Machine-learning estimates, not calculations

estimated r2SCAN+rVV10 gives LaGa₂ (0001) [P6/mmm] covered by PtSi (011) [Pnma] an interfacial work of separation of 2.74 J/m².